Estimates for ideal, clean interfaces

formula  functional  remark  W_sep [J/m²]
La(001)/Y-terminated YB2(11−21) interface  ML-r²SCAN+rVV10  this method has passed no lab check, and failed one on pairs that react  1.72
Hf(0001) on GeO2(101) (rutile structure)  ML-r²SCAN+rVV10  this method failed a lab check: a work of adhesion's change between two substrates  6.54
Fd-3m Bi2Ru2O7(111) on P-3m1 ZrTe2(0001)  ML-r²SCAN+rVV10  -  0.44
I4/mcm CoSn2(110) on I41/amd Sn(101)  ML-r²SCAN+rVV10  -  1.46
fcc Ag(111)/hexagonal LiPd(10-11) interface  ML-r²SCAN+rVV10  -  2.28
Fm-3m Cu(100) on P-3m1 ZrSe2(0001)  ML-r²SCAN+rVV10  this method failed a lab check: work of separation  1.09
Al(001)/HfN(001) interface  ML-r²SCAN+rVV10  this method has passed no lab check, and failed one on pairs that react  2.13
chalcopyrite-type CuPN2(100)/cubic CeO2(111) interface  ML-r²SCAN+rVV10  -  1.4
rhombohedral B13C2(0001)/rhombohedral MgB9N(0001) interface  ML-r²SCAN+rVV10  this method failed a lab check: work of separation  4.51
cubic Cu3NbS4(110)/cubic ZnSe(110) interface  ML-r²SCAN+rVV10  -  0.71
tetragonal FeNi(001)/cubic Cu3Au(111) interface  ML-r²SCAN+rVV10  -  3.12
C15 HfMo2(100)/hexagonal TiSe(10-10) interface  ML-r²SCAN+rVV10  -  2.64